Surrogate-model predictions for materials that may not exist:

Within ML-r2SCAN meta-GGA, YThO3 (C2) is found to have a largest shear piezoelectric strain coefficient of 7.4 pC/N.
Sn4FeGe2S7 (C2) was studied in ML-r2SCAN and PBEsol+U, where its largest shear piezoelectric strain coefficient equals 37 pC/N.
Ba4TeS3 (Pm) was studied in ML-r2SCAN+rVV10 and r2SCAN, where its largest shear piezoelectric strain coefficient equals 4.5 pC/N.
AgMg2InTe4 (I-42m) was studied in ML-r2SCAN+rVV10 and r2SCAN, where its largest shear piezoelectric strain coefficient equals 6.4 pC/N.
Cu2CdSnTe2S2 (C2) was studied in ML-r2SCAN meta-GGA, where its largest shear piezoelectric strain coefficient equals 4.7 pC/N.
BaAs (P-62m) was studied in ML-r2SCAN+rVV10 and r2SCAN, where its largest shear piezoelectric strain coefficient equals 4.5 pC/N.
Gd7YO12 (I212121) was studied in ML-r2SCAN and HSE06, where its largest shear piezoelectric strain coefficient equals 0.299 pC/N.
AgCd2AlS4 (I-42m) was studied in ML-r2SCAN meta-GGA, where its largest shear piezoelectric strain coefficient equals 13.2 pC/N.
Within ML-r2SCAN meta-GGA, NaCuIO6 (P312) is found to have a largest shear piezoelectric strain coefficient of 9.8 pC/N.
Within ML-r2SCAN meta-GGA, RbMg(CO3)F (P-62m) is found to have a largest shear piezoelectric strain coefficient of 1.69 pC/N.
Within ML-r2SCAN+U and HSE06, CaSc2Bi4O13 (P63) is found to have a largest shear piezoelectric strain coefficient of 9.0 pC/N.
Within ML-r2SCAN meta-GGA, La3(TeO6)(BO3) (P63) is found to have a largest shear piezoelectric strain coefficient of 3.36 pC/N.
Within ML-r2SCAN+rVV10 and r2SCAN, CaSnB3AsP4 (Imm2) is found to have a largest shear piezoelectric strain coefficient of 11.1 pC/N.
Within ML-r2SCAN+U and HSE06, Mg5Fe5Po3Se2O30 (P312) is found to have a largest shear piezoelectric strain coefficient of 6.5 pC/N.
InNb3O8 (P1) was studied in ML-r2SCAN+U and HSE06, where its largest shear piezoelectric strain coefficient equals 52 pC/N.
TlCu2PS4 (I-42m) was studied in ML-r2SCAN meta-GGA, where its largest shear piezoelectric strain coefficient equals 27.6 pC/N.
Within ML-r2SCAN meta-GGA, AlTa3(PO4)6 (R3) is found to have a largest shear piezoelectric strain coefficient of 2.24 pC/N.
SnGe2S6 (C2) was studied in ML-r2SCAN+rVV10 and r2SCAN, where its largest shear piezoelectric strain coefficient equals 15.2 pC/N.
Within ML-r2SCAN+rVV10 and r2SCAN, AgGa3P2O2 (P-4m2) is found to have a largest shear piezoelectric strain coefficient of 8.0 pC/N.
WMoO6 (Amm2) was studied in ML-r2SCAN meta-GGA, where its largest shear piezoelectric strain coefficient equals 9.0 pC/N.
Dy2OS2 (Cmc21) was studied in ML-r2SCAN meta-GGA, where its largest shear piezoelectric strain coefficient equals 12.4 pC/N.
Within ML-r2SCAN meta-GGA, Sr2Al2O5 (Ima2) is found to have a largest shear piezoelectric strain coefficient of 9.9 pC/N.
Within ML-r2SCAN and HSE06, NaLiFeSiS4 (Pmn21) is found to have a largest shear piezoelectric strain coefficient of 12.9 pC/N.
Ga3TaTe4 (P-43m) was studied in ML-r2SCAN+rVV10 and r2SCAN, where its largest shear piezoelectric strain coefficient equals 5.8 pC/N.
Within ML-r2SCAN+rVV10 and r2SCAN, RbKAuBi (Ama2) is found to have a largest shear piezoelectric strain coefficient of 15.2 pC/N.
Within ML-r2SCAN meta-GGA, Ag9Te4P3S8 (Pmn21) is found to have a largest shear piezoelectric strain coefficient of 23.9 pC/N.
Ra2Si2Ag9P3Se18 (Pmn21) was studied in ML-r2SCAN meta-GGA, where its largest shear piezoelectric strain coefficient equals 13.7 pC/N.
GaAl(AsO4)2 (C2) was studied in ML-r2SCAN meta-GGA, where its largest shear piezoelectric strain coefficient equals 11.5 pC/N.
Within ML-r2SCAN+rVV10 and r2SCAN, CdZn3O4 (P-43m) is found to have a largest shear piezoelectric strain coefficient of 18.2 pC/N.
Sr9AlGa7P14 (Cmm2) was studied in ML-r2SCAN+rVV10 and r2SCAN, where its largest shear piezoelectric strain coefficient equals 8.6 pC/N.
SrZnPdO6 (Ama2) was studied in ML-r2SCAN+U and HSE06, where its largest shear piezoelectric strain coefficient equals 16.9 pC/N.
Within ML-r2SCAN+U and HSE06, LaV3O8 (P1) is found to have a largest shear piezoelectric strain coefficient of 24.1 pC/N.